Learned estimates of DFT results for possibly hypothetical materials

ML-r²SCAN run on YMgF5 in C2/c (remark: without LO-TO splitting) finished: highest zone-center phonon frequency = 577 cm-1
ML-r2SCAN+U run on niobium oxyphosphate (NbO(PO4)) in C2/m (remark: without LO-TO splitting) finished: highest zone-center phonon frequency = 1178 cm-1
ML-r²SCAN run on Ti5Al4As6WO34 in R3 (remark: without LO-TO splitting) finished: highest zone-center phonon frequency = 980 cm-1
ML-r²SCAN run on Hf2NbTe2 in I4/mmm (remark: without LO-TO splitting) finished: highest zone-center phonon frequency = 215 cm-1
ML-r2SCAN+rVV10 run on Ba4O3Se in Pmmm (remark: without LO-TO splitting) finished: highest zone-center phonon frequency = 323 cm-1
ML-r2SCAN+rVV10 run on Pb7Cr2F20 in Imm2 (remark: without LO-TO splitting) finished: highest zone-center phonon frequency = 579 cm-1
ML-r2SCAN+rVV10 run on Pd(ClO3)2 in P21/c (remark: without LO-TO splitting) finished: highest zone-center phonon frequency = 1051 cm-1
ML-r²SCAN run on orthorhombic dicalcium germanide (remark: without LO-TO splitting) finished: highest zone-center phonon frequency = 225 cm-1
ML-r2SCAN+U run on HoCu2AsO5 in P-3 (remark: without LO-TO splitting) finished: highest zone-center phonon frequency = 811 cm-1
ML-r²SCAN run on CaPtTeO6 in P-31c (remark: without LO-TO splitting) finished: highest zone-center phonon frequency = 691 cm-1
ML-r2SCAN+rVV10 run on KBa2InTe3 in R3m (remark: without LO-TO splitting) finished: highest zone-center phonon frequency = 137 cm-1
ML-r²SCAN run on Sr5Ga6Ge3WO23 in P-1 (remark: without LO-TO splitting) finished: highest zone-center phonon frequency = 887 cm-1
ML-r²SCAN run on Rb2PtC2 in P-3m1 (remark: without LO-TO splitting) finished: highest zone-center phonon frequency = 1844 cm-1
ML-r²SCAN run on LiGdW2S4O4 in P2/c (remark: without LO-TO splitting) finished: highest zone-center phonon frequency = 850 cm-1
ML-r2SCAN+rVV10 run on Ni2MnS6 in C2/m (remark: without LO-TO splitting) finished: highest zone-center phonon frequency = 379 cm-1
ML-r²SCAN run on BaPbF6 in R-3 (remark: without LO-TO splitting) finished: highest zone-center phonon frequency = 512 cm-1